crystal; space group; system; theory; remark; result
Al7BiAs8; Cm; As vacancy (VAs); ML-r²SCAN with HSE06 band edges; further charges may be stable; acceptor ionization energy (0/1-) 0.83 eV
Be4SeS3; Pmn2_1; -; ML-r²SCAN+rVV10; -; κL (avg., isotopically pure, 300 K, r2SCAN-BTE) 63 W/(m·K)